A fitted model's guesses for materials that may not exist (not calculations).

When the (100) facet of InAl3As4 (space group C2) (from the bulk band edges) is calculated with ML-r²SCAN+rVV10, the E_vac − E_VBM is 5.54 eV.

We ran ML-r²SCAN with hybrid band edges on the 4H-SiC/amorphous Nd0.8In0.2O1.29N0.14 interface (remark: a learned potential made the glass; this method failed a lab check; 4f levels left out) and found that its conduction band discontinuity (barrier for electrons) is -0.65 eV.

We ran ML-DFT (r2SCAN) on LaNiZn11 (space group Pnc2) and found that its Drude plasma frequency is 4.24 eV.

We ran ML-HSE06+SOC on Si0.4375Ge0.5625/Al0.625Ga0.375As0.1875Sb0.8125 on AlAs0.375Sb0.625(001) (remark: this method failed a lab check) and found that its valence band lineup (Si0.4375Ge0.5625 measured from Al0.625Ga0.375As0.1875Sb0.8125) is 0.16 eV.

When Sr2BiF (space group Cmce) is calculated with ML-r²SCAN+rVV10, the CBM effective mass is 0.249 m_0.

We ran ML-r²SCAN with hybrid band edges on amorphous La0.8Nb0.2O1.7 on SiGe (remark: a learned potential made the glass; this method failed a lab check) and found that its conduction band discontinuity (barrier for electrons) is 2.04 eV.

When the (010) facet of Cu2Ta2O7 (space group Cmcm) is calculated with ML-DFT (r2SCAN), the E_vac − E_VBM is 6.86 eV.

We ran ML-hybrid DFT (HSE06) on Lu3Mn2Fe4Rh3Se15 (space group C2/m) and found that its estimated band gap is 0.49 eV.

When CaLa2I6 (space group C2/m) is calculated with ML-r²SCAN+rVV10, the hole mass is 2.16 m_0.

When F-43m BP (110)/Fd-3m ZnRh2O4 (100) is calculated with ML-r²SCAN+rVV10 with HSE06 band edges, the valence band lineup (BP measured from ZnRh2O4) is 0.71 eV.

When the (101) surface of Fe4Al3 (space group I4/mmm) is calculated with ML-DFT (r2SCAN), the adsorption energy of H2O calculated with the r²SCAN functional is -0.64 eV.

We ran an ML model of the study of adsorption in HSE06+D4 (starting from r²SCAN+rVV10's structures) on the (010) facet of MgBe2Se3 (space group Cc) and found that its S adsorption energy (HSE06+D4) is 0.33 eV.

When BeZrN2 (space group I4_1/amd) is calculated with ML-DFT (r2SCAN), the hole mass is 0.64 m_0.

We ran ML-r²SCAN+rVV10 with HSE06 band edges on monolayer WSSe (S side down) on Ag(111) (remark: this method failed a lab check) and found that its ΦBn is 0.33 eV.

When the (301) facet of Hf3Mo2Au (space group P4/mmm) is calculated with ML-BEEF-vdW, on RPBE's structures, the adsorption energy ΔE_O calculated with the BEEF-vdW functional is -2.79 eV.

We ran ML-r²SCAN with HSE06 band edges on Sb vacancy in RuSb2 (space group P21/c) (remark: further charges may be stable) and found that its acceptor ionization energy (0/−1) is 0.23 eV.

We ran ML-r²SCAN+rVV10 with HSE06 band edges on Bi (01-12)/1L phosphorene (remark: this method failed a lab check) and found that its ΦBn is 0.48 eV.

We ran ML-DFT (r2SCAN) on SrLaBiO6 (space group P312) and found that its enthalpy of formation is -2.06 eV/atom.

We ran ML-r²SCAN, from the Fermi surface on LiAl3 (space group P63/mmc) and found that its mean free-carrier plasma frequency ωpl is 8.03 eV.

When migration of the barium interstitial in Ba2CuInS4 (space group Pna2_1) (ion charge: 1, path: the easiest) is calculated with ML-r²SCAN+rVV10 on a learned potential's paths, the Em is 0.70 eV.

We ran ML-HSE06+SOC on the InxGa1−xAs (x = 0.9375)/InxGa1−xAs (x = 0.375) heterojunction, (110) orientation, at the in-plane lattice constant of InP (remark: this method failed a lab check) and found that its conduction band lineup (In0.375Ga0.625As measured from In0.9375Ga0.0625As) is 0.05 eV.

When the Ge/Si1−xGex (x = 0.875) heterojunction, (001) orientation, at the in-plane lattice constant of Si0.75Ge0.25 is calculated with ML-HSE06+SOC (remark: this method failed a lab check), the valence band lineup (Ge measured from Si0.125Ge0.875) is 0.13 eV.

We ran ML-r²SCAN+rVV10 on Ti0.55La0.23Ta0.22O1.995 glass (remark: a learned potential made the glass) and found that its mass density is 5.63 g cm⁻³.

We ran ML-r²SCAN+rVV10 on Al and Ga on each other's sites in GaAlAs2 (space group P-4m2) (charge: 0) and found that its close anti-site pair energy is -0.01 eV.

We ran ML-DFT (r2SCAN) on the (110) facet of Hf3MoZn2 (space group Fd-3m) and found that its adsorption energy of CO calculated with the r²SCAN functional is -3.25 eV.

We ran ML-DFT (r2SCAN) on SrFeRuSb2 (space group I-4m2) and found that its Drude plasma frequency is 1.81 eV.

We ran ML-r²SCAN+rVV10 on a learned potential's paths on selenium vacancy hopping in strontium selenide (space group Pbcn) (ion charge: -2, path: the easiest) and found that its Em is 1.45 eV.

We ran ML-DFT (r2SCAN) on the (103) facet of HfTi2InN (space group P4/mmm) and found that its surface energy σ is 1.91 J/m^2.

We ran ML-r²SCAN+rVV10 on I4/mcm TlInSe2 (100)/Pnna BiTaO4 (010) (remark: this method failed a lab check) and found that its interface separation energy is 0.26 J/m^2.

When glassy B16Ti24Zr60 is calculated with ML-DFT (r2SCAN) (remark: a learned potential made the glass), the mass density is 5.91 g cm⁻³.

When CuGaOS (space group P2_1/m) is calculated with ML-DFT (r2SCAN), the r2SCAN electronic dielectric constant is 6.13.

We ran ML-hybrid DFT (HSE06) on ErNiSb (space group F-43m) (remark: 4f levels left out) and found that its estimated band gap is 0.47 eV.